Rough figures, taken from calculations and perturbed at random

## HfO2 (space group Pca21), substitutional Al on the Hf sublattice paired with Sc at a Hf site
approximate HSE06 results
complex binding energy, Al_Hf(-1) + Sc_Hf(-1) → Al_Hf–Sc_Hf(-2): -0.37 eV